A fitted model's guesses for known or invented materials:

compound	symmetry	system	method	remark	result
melt-quenched amorphous Si0.87Al0.07La0.06O1.94	-	-	ML-r²SCAN	a learned potential made the glass	formation energy -2.98 eV per atom
amorphous C82Bi18 oxynitride with 65% N	-	-	ML-r²SCAN with HSE06's shift	a learned potential made the glass; this method failed a lab check	predicted band gap energy by the Tauc method 3.24 eV
Be2SiTe4	Pnma	silicon-on-tellurium antisite	ML-DD-RSH-CAM	further charges may be stable	transition level ε(0/+1) measured from the VBM 0.47 eV
calcium tungsten nitride CaWN3	C2/m	-	ML-r²SCAN	-	formation enthalpy -0.81 eV per atom
Ag (111)/PbWO4 (101) (scheelite structure)	-	-	ML-r²SCAN+rVV10	this method failed a lab check	work of separation W_sep 0.51 J m⁻²
CsNaGeOSe2	C2/m	-	ML-r²SCAN+rVV10	-	m_e* 0.42 m0
cubic HfO2 (111) deposited on CuScO2 (11-20)	-	-	ML-r²SCAN+rVV10 with HSE06 band edges	-	hole barrier from HfO2 into CuScO2 -1.87 eV
silver palladium sulfide AgPd5S8	F-43m	(211) surface plane	ML-r²SCAN	-	workfunction 5.47 eV